Machine-learning estimates, not calculations

Q: What does ML-estimated HSE06 give for substitutional Mo on the Si sublattice diffusing with a Si vacancy [-2] in 4H-SiC?
A: The long-range migration barrier is 3.99 eV.

Task: estimate the ML-predicted HSE06 result for Mn interstitial, q = +2 in CdTe (zinc-blende).
Answer: migration energy 0.53 eV